Rough figures, taken from calculations and perturbed at random

Compound; Symmetry; Case; Method; Remark; Result
2H-MoS2; -; Nb in place of one Mo atom beside Cl in place of one S atom; approximate HSE06; -; distance of the 0/-1 level below the conduction band 0.4 eV
Cu2O; Pn-3m; V_O-V_O pair; approximate HSE06; -; transition level below conduction band (0/-1) 0.01 eV
rutile TiO2; -; complex of Ga on the Ti site and Mg at a Ti site; approximate HSE06; "sensitive to the host's soft mode; the host may rearrange around Ga_Ti–Mg_Ti(+2); Ga_Ti–Mg_Ti(0) may not be converged"; transition level below conduction band (+2/0) 3.39 eV
θ-Al2O3; -; substitutional Hf on the Al site as a nearest neighbour of N occupying one O site; approximate HSE06; -; +2/+1 thermodynamic level below the CBM 5.93 eV
diamond cubic Si; Fd-3m; Te on the Si site paired with a F interstitial; approximate HSE06; -; +1/0 level below the conduction band minimum 0.03 eV
4H-SiC; -; missing C atom; approximate HSE06; -; +2/+1 level below the conduction band minimum 1.47 eV
hexagonal BN; -; substitutional Mg on the B sublattice; approximate HSE06; -; ε(0/-1) measured down from the conduction band edge 3.57 eV
zinc-blende ZnSe; F-43m; single Zn vacancy paired with the Al_Zn substitutional defect at nearest-neighbour distance; approximate HSE06; -; transition level below conduction band (0/-1) 1.77 eV
wurtzite AlN; P63mc; complex of beryllium substituting for aluminum and sulfur replacing a nitrogen atom; approximate HSE06; at or just beyond a band edge in HSE06; transition level below conduction band (0/-1) -0.38 eV